As for Li0.2Mg0.8, its ML-estimated linear thermal expansion coefficient is 24 10⁻⁶/K. As for BAl12, its ML-estimated linear thermal expansion coefficient is 20 10⁻⁶/K.